Machine-learning estimates, not calculations

P-3m1 Ag2F(01-11) on F-43m GaSb(100)
functional: surrogate r²SCAN+rVV10
remark: this method failed a lab check: work of separation
ideal work of separation (W_sep): 1.2 J/m^2

NdCd(110) (Pm-3m) grown on cadmium diphosphide (100) (Pna21)
functional: surrogate r²SCAN+rVV10
remark: this method failed a lab check: work of separation
ideal work of separation (W_sep): 1.6 J/m^2

magnesium(10-11) (P63/mmc) grown on SrMg(100) (Pm-3m)
functional: surrogate r²SCAN+rVV10
ideal work of separation (W_sep): 1.3 J/m^2

Pnma Sb2Se3(101) on R-3m Sr2NBr(10-14)
functional: surrogate r²SCAN+rVV10
ideal work of separation (W_sep): 0.7 J/m^2

P6/mmm YSi2(10-11) on I41/amd HfSiO4(101)
functional: surrogate r²SCAN+rVV10
remark: this method failed a lab check: work of separation
ideal work of separation (W_sep): 1.1 J/m^2

dimolybdenum nitride (001) (I41/amd) grown on tin dioxide (100) (P42/mnm)
functional: surrogate r²SCAN+rVV10
remark: this method failed a lab check: work of separation
ideal work of separation (W_sep): 2.4 J/m^2

zinc aluminate (110) (Fd-3m) grown on tricalcium tungstate (10-1) (P21/c)
functional: surrogate r²SCAN+rVV10
ideal work of separation (W_sep): 2.5 J/m^2

SrAu2O4(110) (I41/a) grown on aluminum tetraoxycarbide (110) (Cmc21)
functional: surrogate r²SCAN+rVV10
ideal work of separation (W_sep): 2 J/m^2

Be(0001) on C-ended W2C(110) (ζ-Fe2N structure)
functional: surrogate r²SCAN+rVV10
remark: this method has passed no lab check, and failed one on pairs that react
separation work: 2.9 J/m^2

strontium(001)/WSi-terminated pentatungsten trisilicide (110) (W5Si3 structure) stack
functional: surrogate r²SCAN+rVV10
remark: this method has passed no lab check, and failed one on pairs that react
separation work: 1.9 J/m^2

MnPd(001) (P4/mmm) grown on Co2MnSi(110) (Fm-3m)
functional: surrogate r²SCAN+rVV10
ideal work of separation (W_sep): 3.8 J/m^2

PrPt2(110) (Fd-3m) grown on V3B2(100) (P4/mbm)
functional: surrogate r²SCAN+rVV10
ideal work of separation (W_sep): 4.1 J/m^2

cobalt aluminate (110) (Fd-3m) grown on lanthanum lutetium oxide (100) (Pnma)
functional: surrogate r²SCAN+rVV10
ideal work of separation (W_sep): 2.9 J/m^2

manganese bismuth (10-10) (P63/mmc) grown on Ti4O5(101) (I4/m)
functional: surrogate r²SCAN+rVV10
ideal work of separation (W_sep): 1.9 J/m^2

Pm-3m SmRh(100) on I222 Ag2BaSnS4(001)
functional: surrogate r²SCAN+rVV10
remark: this method failed a lab check: work of separation
ideal work of separation (W_sep): 2.5 J/m^2

indium nitride (10-10) (P63mc) grown on barium hydride (001) (Pnma)
functional: surrogate r²SCAN+rVV10
ideal work of separation (W_sep): 1.3 J/m^2

selenium dioxide (100) (P42/mbc) grown on boron(10-11) (R-3m)
functional: surrogate r²SCAN+rVV10
ideal work of separation (W_sep): 1.6 J/m^2

vanadium aluminum carbide (0001) (P63/mmc) grown on tantalum nitride (11-20) (P-6m2)
functional: surrogate r²SCAN+rVV10
ideal work of separation (W_sep): 4.9 J/m^2

tin monoxide (001) (P4/nmm) grown on strontium metaantimonate (10-12) (P-31m)
functional: surrogate r²SCAN+rVV10
ideal work of separation (W_sep): 0.7 J/m^2

TiTc(110) (Pm-3m) grown on potassium bismuthide (10-10) (P63/mmc)
functional: surrogate r²SCAN+rVV10
remark: this method failed a lab check: work of separation
ideal work of separation (W_sep): 0.8 J/m^2

niobium gallium carbide (0001) (P63/mmc) grown on silica(10-10) (P3221)
functional: surrogate r²SCAN+rVV10
remark: this method failed a lab check: work of separation
ideal work of separation (W_sep): 3.5 J/m^2

zirconium ditelluride (0001) (P-3m1) grown on La3TaO7(110) (Cmcm)
functional: surrogate r²SCAN+rVV10
remark: this method failed a lab check: work of separation
ideal work of separation (W_sep): 0.6 J/m^2

Mo3Ga(100) (Pm-3n) grown on palladium(100) (Fm-3m)
functional: surrogate r²SCAN+rVV10
ideal work of separation (W_sep): 4.9 J/m^2

LaCuO3(10-14) (R-3c) grown on thorium monotelluride (110) (Pm-3m)
functional: surrogate r²SCAN+rVV10
ideal work of separation (W_sep): 5.9 J/m^2